Predictions of a model fitted to DFT for possibly hypothetical materials (not simulated directly)

At the ML-r2SCAN level, Cd9Hg3Te4S8 (No. 20) shows a shear modulus μ of 15.0 GPa.

At the ML-r2SCAN level, V6PdSb2 (P-62m) shows a shear modulus μ of 53 GPa.

At the ML-r2SCAN level, ordered BaMg0.75Zn0.25 (No. 123) shows a shear modulus μ of 11.6 GPa.

At the ML-r2SCAN+rVV10 level, C2H6ClCuAs7 (No. 14) shows a formation energy of -0.12 eV atom⁻¹.

According to ML-PBE0, CaCl2 (No. 205) has an electronic part of the relative permittivity (εel) of 2.73.

According to ML-r2SCAN, ZnTiAs2O6 (No. 2) has a mh* of 2.82 m_e.

According to ML-r2SCAN, Si–La–O glass (18.8 at.% Si, 17.4 at.% La and 63.8 at.% O) (remark: a learned potential made the glass) has a ΔE_form of -3.35 eV atom⁻¹.

At the ML-HSE06 + spin-orbit coupling level, the junction between indium phosphide and AlSb0.1875As0.8125, (001) orientation, at the in-plane lattice constant of GaAs (remark: this method failed a lab check) shows a conduction band offset ΔEc (positive if lower in the first layer) of 0.26 eV.